According to ML-r2SCAN with HSE06 band edges, interstitial Ni in Ta2Ni3Se8 (Pbam) (remark: further charges may be stable) has an E(+1/0) - E_VBM of 0.66 eV.

At the ML-HSE level, a vanadium-for-tin substitution in kesterite AgCuSe4SnZn (remark: further charges may be stable) shows an E(+1/0) - E_VBM of 0.01 eV.

According to ML-r2SCAN with HSE06 band edges, an oxygen-site vacancy in β-ferric oxide (remark: further charges may be stable) has an E(+1/0) - E_VBM of 2.35 eV.

According to ML-r2SCAN with HSE06 band edges, Nb on Ti's site in CaTiTeO6 (P312) (remark: further charges may be stable) has an E(+1/0) - E_VBM of 3.53 eV.

According to ML-r2SCAN with HSE06 band edges, a niobium-for-titanium substitution in Mg3N4SrTi (I41/a) (remark: further charges may be stable) has an E(+1/0) - E_VBM of 3.03 eV.

At the ML-r2SCAN with HSE06 band edges level, a gadolinium-for-strontium substitution in strontium oxide (Fm-3m) (remark: further charges may be stable; 4f levels left out) shows an E(+1/0) - E_VBM of 4.80 eV.

At the ML-r2SCAN with HSE06 band edges level, an oxygen interstitial in AlGaO3 (P21/m) (remark: further charges may be stable) shows an E(+1/0) - E_VBM of 1.38 eV.

At the ML-r2SCAN with HSE06 band edges level, a chlorine-for-oxygen substitution in indium germanate (C2/m) (remark: further charges may be stable) shows an E(+1/0) - E_VBM of 3.81 eV.

At the ML-DD-RSH-CAM level, a vanadium-on-dysprosium antisite in scheelite-type dysprosium vanadate (remark: further charges may be stable; 4f levels left out) shows an E(+1/0) - E_VBM of 1.96 eV.

At the ML-HSE level, a bromine-for-oxygen substitution in Mo2O7Tl2 (P-1) (remark: further charges may be stable) shows an E(+1/0) - E_VBM of 2.37 eV.

At the ML-HSE level, a rubidium-on-sulfur antisite in BrO2RbS (Pmmn) (remark: further charges may be stable) shows an E(+1/0) - E_VBM of 0.81 eV.

According to ML-HSE, a promethium-for-cadmium substitution in CdTe2Zn (P-4m2) (remark: further charges may be stable; 4f levels left out) has an E(+1/0) - E_VBM of 1.80 eV.